Surrogate-model predictions

Formula & Method & Remark & Work of separation W$_{sep}$ [J/m2] \\
\hline
P4132 Ta3Al2C(100) on Pm-3m Sr3SnO(100) & ML-r2SCAN+rVV10 & - & 2.22 \\
Hf$_{2}$Si (001)/AgAlTe$_{2}$ (101) interface & ML-r2SCAN+rVV10 & this method failed a lab check: work of separation & 2.29 \\
Gd$_{2}$BiO$_{2}$ (101)/MnTiO$_{3}$ (01$\bar{1}$2) interface & ML-r2SCAN+rVV10 & this method failed a lab check: work of separation & 1.69 \\
P4/mmm TiAl(110) on Pm-3m HfIr3(111) & ML-r2SCAN+rVV10 & - & 4.74 \\
ZnO (10$\bar{1}$0)/Li$_{2}$PdO$_{2}$ (001) interface & ML-r2SCAN+rVV10 & - & 0.93 \\
P-6m2 WN(0001) on Fd-3m LaPt2(111) & ML-r2SCAN+rVV10 & - & 4.86 \\
Al3Sc(111) on LaGaO3(010) (orthorhombic perovskite structure) & ML-r2SCAN+rVV10 & this method failed a lab check: a work of adhesion's change between two substrates & 2.62 \\
P63/mmc Ti(0001) on I4/mcm Ta5Si3(101) & ML-r2SCAN+rVV10 & - & 4.81 \\
Ni (111) on a BaO-terminated BaZrO$_{3}$ (001) (cubic perovskite type) substrate & ML-r2SCAN+rVV10 & this method failed a lab check: a work of adhesion's change between two substrates & 1.04 \\
TaB$_{2}$ (0001)/Na$_{2}$PtO$_{2}$ (011) interface & ML-r2SCAN+rVV10 & this method failed a lab check: work of separation & 0.98 \\
Ir$_{2}$Si (100)/Gd$_{3}$BiO$_{3}$ (100) interface & ML-r2SCAN+rVV10 & this method failed a lab check: work of separation & 2.8 \\
Pbam Y4C5(110) on P21/m PbTi3O7(001) & ML-r2SCAN+rVV10 & this method failed a lab check: work of separation & 2.25 \\